Predictions of a model fitted to DFT for materials that may not exist:

crystal  theory  remark  Young's modulus [GPa]
amorphous Ir37Ca22B23Al18 oxide  ML-r²SCAN+rVV10  a learned potential made the glass  75
glassy S$_{30}$Sb$_{55}$Te$_{15}$  ML-r²SCAN+rVV10  a learned potential made the glass  23.6
glassy La$_{62}$Se$_{5}$Ti$_{33}$  ML-r²SCAN+rVV10  a learned potential made the glass  33.6
glassy Zr$_{0.4}$Si$_{0.39}$B$_{0.21}$O$_{1.895}$  ML-r²SCAN+rVV10  a learned potential made the glass  77